# Estimates from a network trained on simulations for materials that may not exist (not calculations)

When La₅Si₃ in contact with c-BN(110) is calculated with ML-r2SCAN with HSE06 band edges (remark: this method failed a lab check), the electron barrier is 2.30 eV.

When Mo₃Ga in contact with Si(111), with segregated N is calculated with ML-r2SCAN with HSE06 band edges (remark: this method failed a lab check), the electron barrier is 0.50 eV.

When Ga in contact with O-terminated diamond(100) is calculated with ML-r2SCAN with HSE06 band edges (remark: this method failed a lab check), the electron barrier is 3.70 eV.

We ran ML-r2SCAN with HSE06 band edges on Ti2In5 on AlN(10-10) (remark: this method failed a lab check) and found that its electron barrier is 2.34 eV.